Rough figures, taken from calculations and perturbed at random.

For an interstitial chlorine impurity at the film-substrate interface of Si0.5Ge0.5 on Ge(001) (areal density 0.78 × 10¹⁴ cm⁻²) (remark: the alloy is an ordered stand-in), the segregation energy (from the interior of Ge) expected from approximate r2SCAN is about -0.23 eV.
For copper containing dissolved niobium at 500 kelvin, the approximate r2SCAN segregation energy at the deepest site is about -0.74 eV.
For MoSeTe on PtTeSe, the electron barrier from the lower sheet into the upper at the approximate r2SCAN+rVV10 with HSE06 band edges level of theory is 1.0 eV.
For the shift of the electron barrier for B_i in the a-Ti0.50Ge0.50 layer of a contact to Ge (site 1, coordination 3 Ti + 5 Ge, sample 2), the approximate r2SCAN (VASP, unrelaxed, k points: 2) value is -0.05 eV.
The conduction offset (film less substrate) for fluorite CaF2 (111) grown on rhombohedral SbI3 (0001), according to approximate r2SCAN+rVV10 with HSE06 band edges, is about 4.43 eV.
The approximate HSE06 prediction for the binding energy (positive if they attract) (Fermi level at mid-gap) of a vacancy–P defect pair (V(O)–P(Ge)) in alpha-quartz GeO2 (P3_121, no. 152) is -1.11 eV.
Using approximate r2SCAN+rVV10 with HSE06 band edges, we find that the hole barrier from the lower sheet into the upper for the 2D heterostructure InSe/BiITe (remark: this method failed a lab check: barrier for holes) is about 0.60 eV.
As for hexagonal Na3As (0001) grown on monoclinic Ba2Bi2O5 (10-1), the valence offset (film less substrate) with approximate r2SCAN+rVV10 with HSE06 band edges comes out at about 2.57 eV.
The approximate r2SCAN+rVV10 with HSE06 band edges functional places the conduction offset (film less substrate) for tetragonal Y2Ge2O7 (001) grown on cubic Ag2O (100) at 2.75 eV.
As for Al on Hf's site next to La on Hf's site in HfZrO4 (Pc, an ordered alloy) (remark: the host may rearrange around Al_Hf–La_Hf(+2); the host may rearrange around Al_Hf(+1); the host may rearrange around La_Hf(+1)), the binding energy (positive if they attract) (Al_Hf(+1) + La_Hf(+1) → Al_Hf–La_Hf(+2)) with approximate HSE06 comes out at 1.3 eV.
Result for an O–La defect pair (O(i)–La(Al)) in alpha-Al2O3, approximate HSE06 level, binding energy (positive if they attract) (between neutral defects): about 1.3 eV.
The short answer is that the approximate HSE06 binding energy (positive if they attract) (between neutral defects) for an O–H defect pair (O(i)–H(i)) in ordered Hf0.5Zr0.5O2 (Pc, no. 7, long-range-ordered alloy) is about 2.68 eV.
